ML-r²SCAN+rVV10 gives Cu3NbS2Se2 (Cmm2) a hole mass of 0.83 m_e.
ML-r²SCAN+U predicts that Mg6WO8 (I4/mmm) has a hole mass of 6.3 m_e.
ML-r²SCAN+rVV10 gives orthorhombic silver indium selenide a hole mass of 0.81 m_e.
ML-r²SCAN+rVV10 gives La2OCl3 (C2/m) a hole mass of 11.7 m_e.
ML-r²SCAN gives ordered Zr0.25Ti0.75O2 (Cm) a hole mass of 3.4 m_e.
ML-r²SCAN gives SrCaCoN2 (C2/m) a hole mass of 4.5 m_e.
ML-r²SCAN+rVV10 gives C7H7IO (P2_1/c) a hole mass of 4.9 m_e.
ML-r²SCAN+rVV10 gives C5H4Br13Ni5Y (P-1) a hole mass of 7.1 m_e.